Estimates, from a fitted model

# ML-estimated band gap E_g [eV]; ML-estimated fusion temperature [K]; ML-estimated formation enthalpy [eV per atom]; ML-estimated bulk modulus [GPa]
GaH3 (R-3c, no. 167) = 5.36 257 0.18 9.6
CuAsB2 = 1.56 1362 0.00 130
H0.4Na0.6YTe4O10 = 3.79 1060 -1.7 42.9
Na2SiAs2 = 1.56 1014 -0.46 29.6
Li8Al6Ni2O15 = 4.52 1691 -2.7 133
AgBi5S8 = 0.81 999 -0.32 49.0
ScI3 = 2.76 1009 -1.4 13.9
KV(HO2)2 (I-42d, no. 122) = 3.39 729 -1.9 27.7
Al0.06In0.94P = 1.51 1263 -0.37 70
Ca2Fe0.4Ni0.6ClO3 = 1.86 1532 -2.6 94
BaIn2S2Se2 = 2.78 1299 -1.3 32.1
Rb2Ga2Sb2S7.2Se1.8 = 2.24 904 -0.79 19.8
GdV2IO9 = 2.77 1163 -2.3 66
Ti3Cl8 = 1.78 763 -1.8 14.6
Cd0.38Zn0.62S = 3.01 1602 -0.9 70
YbPSe4 = 1.51 1107 -0.9 33.7
Nd3Mg0.5SiS6.99Se0.01 = 2.69 1615 -1.9 68
Zn0.32Mn0.68Ga2Se4 = 2.46 1263 -0.80 45.4
Ca4SmAl3O10 = 6.20 1978 -3.5 121
Re0.99AuSW0.01 = 1.07 1496 -0.19 134
CsYZnS3 = 3.32 1557 -1.8 31.3
Fe1.4Co0.6S3 = 0.49 1242 -0.55 73
Cu3NaS4Ti = 2.13 1228 -0.9 52
SmBe3Sb3 = 0.21 1421 -0.38 66